Values estimated by a neural network (not simulated directly)

## a-SiO2/(V,Ti)O_x/a-HfO2 (V:Ti = 75:25 in the interlayer)
ML-r2SCAN meta-GGA results
remark: a learned potential made the glass; this method failed a lab check; the HfO2 is largely crystalline
Vth change: -0.220 V

## a-SiO2/(W,U)O_x/a-HfO2 (W:U = 50:50 in the interlayer)
ML-r2SCAN meta-GGA results
remark: a learned potential made the glass; this method failed a lab check; the HfO2 is largely crystalline
Vth change: -0.238 V